Predictions of a model fitted to DFT for real and hypothetical materials (not simulated directly)

With ML-r²SCAN+U, we obtain for InWOF₂ (P4/mmm) a hole mass of 1.61 m_e.

With ML-r²SCAN+rVV10, we obtain for VSeCl (I-4m2) a hole mass of 4.0 m_e.

With ML-DFT-r2SCAN, we obtain for U₃Pd₃Sb₄ (I-43d) a hole mass of 3.8 m_e.

Calculations on Cs3K3PdPt2O6 (Imm2) with ML-r²SCAN+rVV10 yield a hole mass of 8.0 m_e.

With ML-DFT-r2SCAN, we obtain for ThTeSiO₆ (P-31c) a hole mass of 1.55 m_e.

Calculations on Ca2ZnHfSe5 (Cmc21) with ML-r²SCAN+rVV10 yield a hole mass of 0.82 m_e.

Calculations on CaPbMnF₆ (P4₂nm) with ML-r²SCAN+U yield a hole mass of 9.2 m_e.

With ML-r²SCAN+rVV10, we obtain for NaTlIn2I4 (P2/m) a hole mass of 0.33 m_e.